A fitted model's guesses

ML-hybrid DFT (HSE06) gives In5Ag5Se4S6 [P2_1] a predicted band gap of 1.3 eV.
ML-hybrid DFT (HSE06) predicts that non-crystalline La0.64Si0.24Ti0.12Ox (remark: a learned potential made the glass) has a predicted gap with tail states of 5.0 eV.
ML-DFT (r2SCAN) predicts that AgLuI4(112) [I4_1/a] has an ionization energy of 6.4 eV.
ML-HSE06 + SOC gives the InAs1−xPx (x = 0.8125)/AlP heterojunction grown on In0.0625Al0.9375P(001) (remark: this method failed a lab check) a hole barrier from the first layer into the second of 1.0 eV.
ML-BEEF-vdW, on RPBE's structures gives the (112) surface of Ag3As [I4/mmm] an adsorption energy of H by BEEF-vdW of 0.2 eV.
ML-DFT (r2SCAN) gives the (40-1) surface of Mg4Rh2In3 [C2/m] a work function of 3.8 eV.
ML-DFT (r2SCAN) predicts that LaNi3 [P6_3/mmc] has a plasma frequency of 2.7 eV.
ML-r2SCAN+rVV10 gives Al2Zn2Cd4SnTe6S4 [P1] an energy of formation of -0.6 eV/atom.
ML-r2SCAN with HSE06 band edges gives H at an interstitial site (H_i) in diopside-type CaMgGe2O6 (optimal growth conditions for forming the defect) (remark: further charges may be stable) a formation energy with Fermi level in mid gap of 0.4 eV.
ML-r2SCAN+rVV10 with HSE06 band edges predicts that orthorhombic CoGe2(110) on an orthorhombic Si2N2O(010) substrate (remark: this method failed a lab check) has an electron barrier of 4.3 eV.
ML-hybrid DFT (HSE06) gives Sr2CaMoO6(331) [Fm-3m] (from the bulk band edges) an ionization energy of 6.0 eV.
ML-r2SCAN+rVV10 with HSE06 band edges predicts that Pt(001) on a MgAl2O4(001) substrate has an electron barrier of 4.0 eV.
ML-r2SCANh predicts that RbKCrO4 [P2_1/m] (remark: without LO-TO splitting) has a top optical phonon of 952 cm-1.
ML-DFT (r2SCAN) gives MgRuO3 [R3c] (remark: without LO-TO splitting) a top optical phonon of 677 cm-1.
ML-DFT (r2SCAN) predicts that amorphous Sb46La41Y13 oxide (remark: a learned potential made the glass) has a formation energy of -2.8 eV/atom.
ML-hybrid DFT (HSE06) gives interstitial H in Zn2SnO4 [Cmmm] (remark: further charges may be stable) a transition level above valence band (+1/0) of 2.5 eV.
ML-r2SCAN+rVV10 with HSE06 band edges predicts that the Pd(111)–PtTe2 monolayer interface (remark: this method failed a lab check) has an electron barrier of 1.0 eV.
ML-r2SCAN+rVV10 with HSE06 band edges predicts that Pnma LaYO3(100) on Fd-3m Ge(100) has a valence offset (film less substrate) of -3.6 eV.
ML-r2SCAN+rVV10 gives amorphous N42Si37Mg15Ti6 oxide (remark: a learned potential made the glass) a formation energy of -2.3 eV/atom.
ML-DFT (r2SCAN) gives RbBa4Zr4N8F [P-1] (for T = 300 K) an isotopically pure lattice thermal conductivity of 1.6 W/(m K).
ML-r2SCAN+rVV10 with HSE06 band edges predicts that W(110) on LaInO3(010) (orthorhombic perovskite structure) has an electron barrier of 1.1 eV.
ML-DFT (r2SCAN) gives a NiAs/InAlAs2(001) stack an interface energy of 0.9 J/m².
ML-r2SCAN with HSE06's shift predicts that non-crystalline Zr0.46Ba0.38W0.16Ox (remark: a learned potential made the glass; this method failed a lab check) has a predicted Tauc gap of 4.7 eV.
an ML model of a dielectric-dependent hybrid + SOC gives the PbTiO3/LaxBi1−xScO3 (x = 0.5) heterojunction grown on BaHf0.25Ti0.75O3(001) (remark: this method failed a lab check) an electron barrier from the first layer into the second of 1.2 eV.
ML-DFT (r2SCAN) predicts that KSr2BiO5 [Immm] has a hole mass of 3 m_e.
ML-r2SCAN+rVV10 predicts that a rhombohedral Ge4As2Te7(0001)/cubic BAs(110) junction (remark: this method failed a lab check) has a work of separation of 0.4 J/m².
ML-hybrid DFT (HSE06) predicts that NaSrN3O9 [P-1] has a predicted band gap of 5.5 eV.
ML-DFT (r2SCAN) predicts that a TiB/α-Ga2O3(0001) stack has an interface energy of -2.8 J/m².
ML-hybrid DFT (HSE06) predicts that H at an interstitial site (H_i) in sodium selenide [Fm-3m] (remark: further charges may be stable) has a transition level above valence band (+1/0) of 1.8 eV.
an ML model of a dielectric-dependent hybrid + SOC gives β-Al0.5In0.5GaO3/β-Ga2O3 on β-Al0.25Ga1.75O3(001) (remark: this method failed a lab check) an electron barrier from the first layer into the second of 0.1 eV.
ML-r2SCAN, quasi-harmonic to first order predicts that Li4NaF5 [R-3m] has a mean linear thermal expansion at 300 K by r2SCAN of 32 10⁻⁶/K.
ML-r2SCAN with HSE06 band edges gives substitutional Mg on the O site (Mg_O) in ScDyWO6 [C2/m] (optimal growth conditions for forming the defect) (remark: further charges may be stable) a formation energy with Fermi level in mid gap of 0.9 eV.